{"compound": "Hf2Ir3In2", "space_group": "R-3m", "method": "ML-DFT-r2SCAN", "plasma frequency [eV]": 3.72}
{"compound": "Mn2V3Ge4", "space_group": "P21/c", "method": "ML-DFT-r2SCAN", "plasma frequency [eV]": 1.92}
{"compound": "Ba2Au4In2Ga", "space_group": "I41/amd", "method": "ML-DFT-r2SCAN", "plasma frequency [eV]": 3.83}
{"compound": "LaPd2", "space_group": "Cmcm", "method": "ML-DFT-r2SCAN", "plasma energy in r2SCAN [eV]": 3.53}
{"compound": "Co2Hg", "space_group": "P-3m1", "method": "ML-r2SCAN+rVV10", "plasma frequency [eV]": 6.06}
{"compound": "Ni5Zn2Al", "space_group": "I4/mmm", "method": "ML-r2SCAN+rVV10", "plasma frequency [eV]": 4.33}
{"compound": "FeRh9Pt2", "space_group": "P4/mmm", "method": "ML-DFT-r2SCAN", "plasma frequency [eV]": 5.32}
{"compound": "N3Au11", "space_group": "Immm", "method": "ML-DFT-r2SCAN", "plasma frequency [eV]": 3.60}
{"compound": "KNaSi4Pd4", "space_group": "P4/mmm", "method": "ML-r2SCAN+rVV10, from the Fermi surface", "mean plasma frequency [eV]": 4.53}
{"compound": "Ca7NbIn21Ge34", "space_group": "R3m", "method": "ML-DFT-r2SCAN", "plasma frequency [eV]": 1.25}
{"compound": "K3CuF7", "space_group": "P4/mbm", "method": "ML-DFT-r2SCAN", "plasma frequency [eV]": 0.53}
{"compound": "CaIr2Al2", "space_group": "P4/nmm", "method": "ML-DFT-r2SCAN", "plasma frequency [eV]": 3.87}